| Crystal | Space group | Case | Method | Remark | Result |
|---|---|---|---|---|---|
| MgS0.0625Se0.9375/In0.25Ga0.75Sb on InP(001) | - | - | ML-HSE06+SOC | this method failed a lab check | conduction-band offset (In₀.₂₅Ga₀.₇₅Sb minus MgS₀.₀₆₂₅Se₀.₉₃₇₅) -0.3 eV |
| LiMgTi₂B₆ | R3̄m | - | ML-r2SCAN+rVV10 | - | estimated band gap 0.0 eV |
| Ti₄AuC₂P | P6̄m2 | - | ML-DFT (r2SCAN) | - | ρ(300 K) 38 micro-ohm cm |
| SrNi₂Sn₂O₇ | I4/mmm | - | ML-r2SCAN+U | - | bulk modulus B_0 174 GPa |
| GaP/GaAs on GaAs(001) | - | - | ML-HSE06+SOC | this method failed a lab check | conduction-band offset (GaAs minus GaP) 0.0 eV |
| Mn₄Co₈Ge₂AsP | C2/m | - | ML-DFT (r2SCAN) | - | estimated band gap 0.0 eV |
| Zn₃Be₁₁S₁₃ | P1 | temperature: 300 | ML-DFT (r2SCAN) | - | directionally averaged lattice thermal conductivity κ_l at 300 K for a monoisotopic composition (Peierls–Boltzmann equation, r2SCAN) 22 W/mK |
| Zr₁₀O₇ | P3̄1m | - | ML-DFT (r2SCAN) | - | shear modulus of elasticity 103 GPa |
| Lu₂SiO₅ | C2/c | point defect Yᵢ, under the most favorable growth conditions for the defect | ML-r2SCAN with HSE06 band edges | further charges may be stable | defect formation energy E^f for a mid-gap Fermi level 2.0 eV |
| Cd₄SeS₃ | Pmn2₁ | point defect N_S | ML-r2SCAN+rVV10 with HSE06 band edges | further charges may be stable | acceptor level (-1/0) above E_v 0.5 eV |
| Rh₈Al | I4/mmm | (1 0 0) slab | ML-DFT (r2SCAN) | - | surface energy 2.5 J/m^2 |
| MgGeTe2 | R-3m | N on Te's site, in the growth that favours it most | ML-r2SCAN+rVV10 with HSE06 band edges | further charges may be stable | defect formation energy E^f for a mid-gap Fermi level 1.9 eV |